A fitted model's guesses for possibly hypothetical materials.

At the ML-DFT-r2SCAN level, Al3NdPb2O8 (space group No. 224) shows a distance to the next valence band of 0.000 eV.

At the ML-r2SCAN+rVV10 level, RbYIn2I6 (space group R3) shows a distance to the next valence band of 0.346 eV.

According to ML-r2SCAN+rVV10, In2MnCd4Te8 (space group No. 119) has a distance to the next valence band of 0.000 eV.

At the ML-DFT-r2SCAN level, Cs2AgCo(CN)6 (space group Fm-3m) shows a distance to the next valence band of 0.000 eV.

According to ML-r2SCAN+rVV10, Ca2GaSbSe5 (space group Cmc21) has a distance to the next valence band of 0.492 eV.

According to ML-r2SCAN+rVV10, C12H12ClFTa2O3 (space group P-1) has a distance to the next valence band of 0.016 eV.

At the ML-r2SCAN+rVV10 level, C4H2N2O2TeTl2 (space group P21/c) shows a distance to the next valence band of 0.002 eV.

According to ML-r2SCAN+rVV10, As2H9C10SN2Cl (space group No. 2) has a distance to the next valence band of 0.133 eV.

According to ML-DFT-r2SCAN, K4CrO4Te (space group No. 198) has a distance to the next valence band of 0.000 eV.

According to ML-r2SCAN+rVV10, Cs2LaInCl6 (space group P21/c) has a distance to the next valence band of 0.067 eV.

According to ML-r2SCAN+rVV10, K10Rb2P2Rh3Cl27 (space group No. 150) has a distance to the next valence band of 0.004 eV.

At the ML-DFT-r2SCAN level, Ba5SrS6 (space group No. 12) shows a distance to the next valence band of 0.000 eV.

At the ML-DFT-r2SCAN level, SbTi2TaO8 (space group No. 12) shows a distance to the next valence band of 1.258 eV.

According to ML-DFT-r2SCAN, Rb2Bi2Al2O7 (space group P-3m1) has a distance to the next valence band of 0.002 eV.

According to ML-r2SCAN+rVV10, O16H13BN2 (space group No. 4) has a distance to the next valence band of 0.001 eV.

At the ML-r2SCAN+rVV10 level, TlNbO3 (thallium niobate) (space group No. 148) shows a distance to the next valence band of 1.443 eV.